# Values estimated by a neural network for possibly hypothetical materials (not simulated directly)

Task: estimate the ML model of the study of a defect (r2SCAN, against HSE06's band edges) result for a nitrogen-on-oxygen substitution (N_O) in UO₃ [Pbcm, No. 57] (remark: further charges may be stable).
Answer: mid-gap defect formation energy in the most favourable chemical-potential limit 3.75 eV

Q: What does an ML model of the study of a defect (r2SCAN+rVV10, against HSE06's band edges) give for the hydrogen interstitial (Hᵢ) in Cu₂CdGeTe₂Se₂ [C2, No. 5] (remark: further charges may be stable)?
A: The mid-gap defect formation energy in the most favourable chemical-potential limit is 1.67 eV.